To the reader: each result here is what a machine-learned model estimates the named functional would give, not a calculation or measurement. Some random noise has been added.

In estimated HSE06, the neutral-pair binding energy associated with the V_Si defect paired with Sn at a site normally held by Zr at nearest-neighbour distance in zircon, ZrSiO4 is 0.30 eV.
Estimated HSE06 | a single Ag atom replacing Mg and an extra Fe atom between lattice sites on neighbouring sites in MgO (Fm-3m) (remark: all defects neutral) | defect-defect binding energy | 5.5 eV
If you need the neutral-pair binding energy for fluorite CeO2 containing the Te_O substitutional defect and interstitial Al as nearest neighbours, estimated HSE06 gives about -0.4 eV.
Next is Ga2O3 with Ca occupying one Ga site sitting right next to a single Fe interstitial, where estimated HSE06 puts the defect binding energy (pair and separate parts all uncharged, positive means bound) at 3.94 eV.
Modelling the first-neighbour pair formed by Sc at a site normally held by Al and Pd at an interstitial site in θ-Al2O3 with estimated HSE06, one finds that the binding energy (cost of moving the two defects far apart, all species neutral) is 1.0 eV.
Estimated HSE06 | a pair of adjacent defects in WS2 (P63/mmc) comprising the Sr_W substitutional defect and the S vacancy (remark: all defects neutral) | defect-pair binding energy | 2.64 eV
With the estimated HSE06 functional, the binding energy (energy released when two neutral defects form a neutral pair) for one Pt atom in an interstitial position adjacent to the C monovacancy in 4H-SiC works out to 7.74 eV.
Property: neutral-pair binding energy; system: a single Ag atom replacing B and one F atom in an interstitial position in adjacent positions in the BAs lattice; estimated HSE06 value: 1.33 eV.
